Compound & Space group & System & Method & Heat of solution with respect to the pure elemental solute [eV] \\
\hline
Pb & #139 & isolated In impurity & ML-DFT (r2SCAN) & 0.13 \\